Every entry in this file is a machine-learned estimate of what the listed functional would return, not a calculated or measured result. Some random noise has been added.

The surrogate HSE06 functional places the binding energy (cost of moving the two defects far apart, all species neutral) for the 1NN complex of the Se-on-O substitution with C substituting for Si in SiO2 (P3221) at 1.6 eV.
For one Si atom in place of a host C atom immediately neighbouring a single Au interstitial in C (Fd-3m) (remark: all defects neutral), the defect-pair binding energy expected from surrogate HSE06 is about 0.1 eV.
For the neutral-pair binding energy (positive when the pair is more stable than its separate neutral parts) of Cl at a site normally held by O next to a single Mn atom replacing Mg in rock-salt MgO, surrogate HSE06 yields about 2.1 eV.
Density functional theory with surrogate HSE06 puts the neutral-pair binding energy (positive when the pair is more stable than its separate neutral parts) for one Hf atom in place of a host Ga atom paired with one Be atom in place of a host Zn atom at nearest-neighbour distance in InGaZnO4 at about 0.9 eV.
The surrogate HSE06 result for the binding energy (cost of moving the two defects far apart, all species neutral) of substitutional Sb on the La site next to Y on the La sublattice in rhombohedral LaAlO3 is 0.57 eV.
The surrogate HSE06 value of the pair stabilization energy (energy saved by combining two neutral defects into a neutral complex) for interstitial Cu and Te substituting for N side by side in GaN is 0.6 eV.
